Surrogate-model predictions

ML-predicted DFT-HSE06 gives Al on Hf's site next to a vacancy of Hf in monoclinic HfO2 (P21/c) an association energy for Fermi energy at mid-gap (energy cost of separating the pair) of -0.01 eV.
ML-estimated DFT-HSE06 predicts that the P–Ge complex (PO–GeGa) in beta-gallium(III) oxide has an association energy for Ge_Ga^{•} + P_O^{•••••} -> (Ge_Ga-P_O)^{••••••} (energy cost of separating the pair) of -1.51 eV.
ML-estimated DFT-HSE06 predicts that the C–Ni complex (C_i–Ni_Si) in Si2N2O (disilicon dinitride oxide) (Cmc21, #36) has an association energy for Ni_Si′′ + C_i′′ -> (Ni_Si-C_i)′′′′ (energy cost of separating the pair) of -1.09 eV.
ML-predicted DFT-HSE06 gives the F–Fe complex (F_i–Fe_Si) in alpha-quartz silica (P3221, #154) an association energy for Fermi energy at the conduction band edge (energy cost of separating the pair) of -0.86 eV.
estimated DFT-HSE06 predicts that the O–N complex (O_i–N_i) in monoclinic zirconium dioxide (P21/c, #14) has an association energy for N_i^{•} + O_i′′ -> (N_i-O_i)′ (energy cost of separating the pair) of 1.21 eV.
ML-predicted DFT-HSE06 gives the Mg–Be complex (MgAl–BeAl) in alpha-aluminum oxide an association energy for Fermi energy at the valence band edge (energy cost of separating the pair) of 0.22 eV.
estimated DFT-HSE06 gives the Li–Be complex (Li_i–Be_Si) in β-silicon nitride (P63/m, #176) an association energy for Fermi energy at the conduction band edge (energy cost of separating the pair) of 0.04 eV.
ML-predicted DFT-HSE06 gives Al on Zn's site next to B on Zn's site in InGaZnO4 (P2/m) (an ordered alloy) an association energy for Al_Zn^{•} + B_Zn^{•} -> (Al_Zn-B_Zn)^{••} (energy cost of separating the pair) of -0.21 eV.
estimated DFT-HSE06 predicts that the Sb–P complex (SbGa–PN) in wurtzite gallium nitride has an association energy for P_N^{×} + Sb_Ga^{••} -> (P_N-Sb_Ga)^{••} (energy cost of separating the pair) of 0.03 eV.
estimated DFT-HSE06 gives the vacancy–Zn complex (VSi–ZnSi) in 3C-silicon carbide an association energy for Zn_Si^{×} + Vac_Si^{•} -> (Zn_Si-Vac_Si)^{•} (energy cost of separating the pair) of 0.8 eV.
ML-estimated DFT-HSE06 gives the Cu–N complex (Cu_i–N_O) in MgO (magnesium oxide) (Fm-3m, #225) an association energy for N_O′ + Cu_i^{•} -> (N_O-Cu_i)^{×} (energy cost of separating the pair) of 1.23 eV.
ML-estimated DFT-HSE06 gives the Cd–As complex (CdIn–AsIn) in zincblende indium phosphide (F-43m, #216) an association energy for Fermi energy at mid-gap (energy cost of separating the pair) of 0.6 eV.